Surrogate-model predictions

1. V(110) deposited on Y<sub>2</sub>SiO<sub>5</sub>(−111): ML-r²SCAN+rVV10 (remark: this method failed a lab check: a work of adhesion's change between two substrates) work of separation W<sub>sep</sub> 1.6 J/m^2
2. R-3m Bi(0001) on I4/mmm TiAl3(001): ML-r²SCAN+rVV10 work of separation W<sub>sep</sub> 1.2 J/m^2
3. Ti(0001) deposited on La<sub>2</sub>SiO<sub>5</sub>(100): ML-r²SCAN+rVV10 (remark: this method failed a lab check: a work of adhesion's change between two substrates) work of separation W<sub>sep</sub> 1.8 J/m^2
4. β-W(100) on a B20 PdGa(110) substrate: ML-r²SCAN+rVV10 work of separation W<sub>sep</sub> 4.2 J/m^2